Neural-network predictions for real and hypothetical materials.

digallium trisulfide (Ga<sub>2</sub>S<sub>3</sub>) [P6<sub>1</sub>, no. 169], magnesium at the gallium position | ML-r2SCAN with HSE06 band edges (remark: further charges may be stable) | (−1/0) CTL above the VBM: 0.84 eV
Ag<sub>3</sub>NbS<sub>4</sub> [P-43m, no. 215], fluorine at the sulfur position | ML-HSE06 hybrid DFT (remark: further charges may be stable) | (−1/0) CTL above the VBM: 2.07 eV